Learned estimates of DFT results (not calculations)

ML-DFT-r2SCAN run on Ra2GdNbO6 (Fm-3m), at 300 K finished: isotopically pure κph = 3.5 W m⁻¹ K⁻¹